Machine-learning estimates for known or invented materials:

ML-r²SCAN predicts that a (110)-oriented Ga2BeSiN4 surface (Pmn21, No. 31) has an E_vac − E_VBM of 6.0 eV.